ML-r2SCAN+U gives TiMn₃V₂Si₂O₁₂ in P2₁/c, no. 14 an enthalpy of formation of -2.68 eV atom⁻¹.
ML-r2SCAN gives Ca₂Au₄AlGe₃ in P-4m2, no. 115 an intraband plasma frequency of 5.34 eV.
ML-r2SCAN+rVV10 predicts that amorphous Si₃Te₅₄S₄₃ (remark: a learned potential made the glass) has a mass density ρm of 4.40 g/cm³.
ML-HSE06 gives Rb2NaTlSb2 in P-1 an estimated band-gap energy of 0.74 eV.